A fitted model's guesses for real and hypothetical materials (not first-principles results).

KFeSi4O10 (space group P21212, no. 18) by ML-r²SCAN+U → G 27.7 GPa